Approximate values: calculated results with some random noise added.

We consider the amorphous Al2O3–Ta3Nb interface (remark: a learned potential made the glass), for which the approximate r2SCAN unrelaxed interfacial separation energy per unit area is 3.2 J m⁻².
For a system consisting of orthorhombic PbCl2(100)/cubic InSb(100), the approximate r2SCAN+rVV10 with HSE06 band edges conduction band lineup (PbCl2 measured from InSb) is about 1.4 eV.
The predicted E_seg per defect for a Σ19(116) grain boundary in Mo (structure 2) with vacancies at both the loose and the tight site, using approximate r2SCAN, is about -3.5 eV.
Density functional theory with approximate r2SCAN puts the impurity transfer energy from bulk GaAs to bulk In0.25Ga0.75As for the Sc-for-Ga or Sc-for-In substitution at the heterointerface of In0.25Ga0.75As on (001)-oriented GaAs (1.56×10¹⁴/cm²) at about -0.32 eV.
Within the approximate HSE06 + spin-orbit coupling approximation, the valence band lineup (In0.1875Al0.375Ga0.4375As measured from GaAs0.875Sb0.125) for In0.1875Al0.375Ga0.4375As/GaAs0.875Sb0.125 on In0.1875Al0.8125As(110) takes the value about -0.20 eV.
In approximate r2SCAN, the impurity transfer energy from bulk InP to bulk In0.5Ga0.5As associated with the Cd-for-Ga or Cd-for-In substitution at the heterointerface of In0.5Ga0.5As on (001)-oriented InP (1.43×10¹⁴/cm²) is about -0.25 eV.
The table lists the approximate r2SCAN+rVV10 with HSE06 band edges conduction band lineup (TbPO4 measured from BaTe2) for I41/amd TbPO4(100) on I4/mcm BaTe2(101) (remark: 4f levels left out) as 2.54 eV.
For the amorphous ZrO2–Rh3Hf interface (remark: a learned potential made the glass), the unrelaxed interfacial separation energy per unit area at the approximate r2SCAN level of theory is 2.90 J m⁻².
